Machine-learning estimates, not calculations

HfO2 in Pca21, migration of the silicon interstitial, polar orthorhombic, -2 charge state; ML-HSE06; migration barrier: 1 eV
BAs in F-43m, migration of the beryllium interstitial, zinc-blende, +2 charge state; ML-predicted r²SCAN; migration barrier: 1.11 eV
ordered Si0.5Ge0.5 in F-43m, migration of the sulfur interstitial, ordered zinc-blende, +1 charge state; ML-predicted r²SCAN; migration barrier: 1.32 eV
ZrO2 in P42/nmc, migration of the arsenic interstitial, tetragonal, +5 charge state; ML-predicted HSE06; migration barrier: 2.72 eV